Machine-learning estimates, not calculations

ML-HSE06 run on monoclinic HfO2 (space group P21/c), Be interstitial as a nearest neighbour of substitutional Si on the O site (remark: shallow levels aren't counted) finished: position of the 0/-2 level above the VBM = 5.04 eV
ML-r2SCAN run on ZrO2, Te_O with a neighbouring V_O with charge +2, monoclinic finished: energy barrier for diffusion (excluding formation) = 2.79 eV
surrogate HSE06 run on wurtzite GaN, Si_N-Y_Ga pair finished: complex binding energy for total charge +4 = 1.11 eV
ML-HSE06 run on 4H-SiC, O at a site normally held by C in the first coordination shell of Sn occupying one C site finished: binding energy (positive if they attract) (Fermi level at the conduction band's bottom) = 1.39 eV
ML-HSE06 run on wurtzite AlN, Mg_Al-N_i complex finished: binding energy, neutral complex from neutral partners = 2.57 eV
estimated HSE06 run on α-Al2O3, substitutional Si on the Al site and the Sr-on-Al substitution side by side (remark: shallow levels aren't counted) finished: position of the 0/-2 level above the VBM = 7.34 eV